Compound; Symmetry; Method; Bandwidth of hyperbolic dispersion [eV]
YAgAu2Zn2; #164; ML-r2SCAN; 0.000
La2YZr2Al17Pd9; #123; ML-r2SCAN; 0.000
SrFe3As; #136; ML-r2SCAN; 0.000
Ca2Pd2Au; #71; ML-r2SCAN; 0.000
HfPt2Br; I4/mmm; ML-r2SCAN; 0.240
Nb6Rh5Pt; Immm; ML-r2SCAN; 0.000
SrPd3B2; #191; ML-r2SCAN; 0.000
La38Al3InCo21SiIr2; #166; ML-r2SCAN; 0.000
Ti2SnS3; P63/mmc; ML-r2SCAN; 0.000
VGa7Pd40; #189; ML-r2SCAN; 0.000
Ir3Ga8; #12; ML-r2SCAN; 0.001
CrVB4; #191; ML-r2SCAN; 0.000
Sr2PdAg3Sn4; #115; ML-r2SCAN; 0.000
Sc3Ir4Os4; #71; ML-r2SCAN; 0.000
Ba2La7Bi3AsN3; #139; ML-r²SCAN+rVV10; 0.002
CaMg2Cu; #63; ML-r2SCAN; 0.000
HfZrPd2Au2Zn2; #115; ML-r2SCAN; 0.000
BiPdSnGe2; #99; ML-r2SCAN; 0.000
Zr12Sc3Cr6Co11Pt4; #123; ML-r2SCAN; 0.000
AgRuGe2; P21/m; ML-r2SCAN; 0.000
Dy4RhN; #15; ML-r2SCAN; 0.000
Re3TcC2; P-6m2; ML-r2SCAN; 0.000
CaMgZnGe2; #119; ML-r2SCAN; 0.000
MgIn3Ga3; R-3; ML-r2SCAN; 0.000